Estimated by a model fitted to DFT

surrogate r2SCAN+rVV10 gives a body-centered cubic W (100)/IrGe4 (0001) junction a work of separation of 4.52 J/m².
surrogate r2SCAN+rVV10 gives a MgAg (110)/YB12 (111) junction a work of separation of 2.9 J/m².
surrogate r2SCAN+rVV10 gives a Hf3Si2 (110)/CuBSe2 (110) junction (remark: this method failed a lab check: work of separation) a work of separation of 3.09 J/m².
surrogate r2SCAN+rVV10 predicts that a Ca (001)/ζ-Fe2N-structured V2C (110) stack (remark: this method has passed no lab check, and failed one on pairs that react) has a work of separation of 2.25 J/m².
surrogate r2SCAN+rVV10 gives a SnF3 (110)/KN3 (001) junction a work of separation of 0.43 J/m².
surrogate r2SCAN+rVV10 gives a MgSb2O6 (001)/ZrGeO4 (001) junction a work of separation of 2.99 J/m².
surrogate r2SCAN+rVV10 gives a TmIn3 (110)/Pt (100) junction a work of separation of 4.11 J/m².
surrogate r2SCAN+rVV10 gives a Tl2PtCl6 (110)/Sr3SiO (001) junction a work of separation of 1.62 J/m².
surrogate r2SCAN+rVV10 predicts that a V3S (110)/WC (10-10) junction has a work of separation of 4.27 J/m².
surrogate r2SCAN+rVV10 predicts that P21/m Pt6Si5(001) on R-3m NaYS2(0001) (remark: this method failed a lab check: work of separation) has a work of separation of 0.56 J/m².
surrogate r2SCAN+rVV10 gives a NbB (010)/body-centered cubic W (110) junction a work of separation of 5.12 J/m².
surrogate r2SCAN+rVV10 gives a Sc (0001)/Al-terminated 211 MAX-structured Ta2AlC (0001) stack (remark: this method has passed no lab check, and failed one on pairs that react) a work of separation of 3.11 J/m².
surrogate r2SCAN+rVV10 gives Rh(001) on V2O5(001) (shcherbinaite structure) (remark: this method failed a lab check: a work of adhesion's change between two substrates) a work of separation of 1.23 J/m².
surrogate r2SCAN+rVV10 predicts that a BaZnF4 (010)/monoclinic Ga2O3 (100) junction has a work of separation of 0.66 J/m².
surrogate r2SCAN+rVV10 gives P-6m2 WN(10-10) on I41/amd Sn(100) a work of separation of 0.79 J/m².
surrogate r2SCAN+rVV10 predicts that a V (110)/Nd (0001) junction has a work of separation of 3.06 J/m².
surrogate r2SCAN+rVV10 gives a Na (100)/Li3TaO4 (001) junction (remark: this method failed a lab check: work of separation) a work of separation of 0.55 J/m².
surrogate r2SCAN+rVV10 predicts that an Y3Ge5 (011)/BaSrTi2O6 (110) [perovskite (100)] junction (remark: this method failed a lab check: work of separation) has a work of separation of 2.02 J/m².
surrogate r2SCAN+rVV10 predicts that a MgCu2 (111)/Fe3Al (100) junction has a work of separation of 3.32 J/m².
surrogate r2SCAN+rVV10 predicts that a Cu3Au (111)/anti-rutile-structured Ti2N (101) stack (remark: this method has passed no lab check, and failed one on pairs that react) has a work of separation of 2.91 J/m².
surrogate r2SCAN+rVV10 gives Fm-3m NdTe(100) on I4/mmm Ca4Sb2O(001) (remark: this method failed a lab check: work of separation) a work of separation of 1.08 J/m².
surrogate r2SCAN+rVV10 predicts that P63/mmc TaS2(0001) on Pbca PdS2(001) (remark: this method failed a lab check: work of separation) has a work of separation of 0.37 J/m².
surrogate r2SCAN+rVV10 gives a RbAgO (101)/K2Te (111) junction a work of separation of 0.42 J/m².
surrogate r2SCAN+rVV10 gives a CrB4 (101)/Sb2Se3 (100) junction (remark: this method failed a lab check: work of separation) a work of separation of 1.05 J/m².